At the ML-DFT (r2SCAN) level, (Dy,Gd)Ox-inserted amorphous SiO₂/HfO₂ (inserted cations: 75% Dy, 25% Gd) (remark: a learned potential made the glass; this method failed a lab check; the HfO2 is largely crystalline) shows a change in threshold voltage of -0.401 V.